{"formula": "RbCs2TbV2O8", "sg": "P-3m1", "case": "(0001) surface, from the bulk band edges", "xc": "ML-HSE06", "remark": "4f levels left out", "ionisation energy [eV]": 6.7}
{"formula": "tetragonal Bi3 Hf8 O4 Sb3", "sg": "P42/nnm", "xc": "ML-r2SCAN", "K_0 [GPa]": 54}
{"formula": "orthorhombic Ni2 Sn1 Y2", "sg": "Immm", "xc": "ML-r2SCAN", "ħω_p (r²SCAN) [eV]": 3.6}
{"formula": "Zn2Zr3O8", "sg": "C2/m", "xc": "ML-r2SCAN", "static dielectric constant": 23}
{"formula": "non-crystalline (Zr0.67Si0.33)O2", "xc": "ML-r²SCAN with HSE06's shift", "remark": "a learned potential made the glass; this method failed a lab check", "estimated Tauc optical gap [eV]": 5.4}
{"formula": "hexagonal Al5 La1", "sg": "P6/mmm", "xc": "ML-r²SCAN, quasi-harmonic to first order", "r2SCAN-calculated average linear thermal expansivity at room temperature [×10⁻⁶ K⁻¹]": 15}
{"formula": "tetragonal Al1 Cu1 In2 Li2 Te6", "sg": "I-42d", "xc": "ML-r2SCAN", "K_0 [GPa]": 34}
{"formula": "tetragonal Be1 Ge2 P2", "sg": "I-4m2", "xc": "ML-HSE06", "estimated E_gap [eV]": 0.9}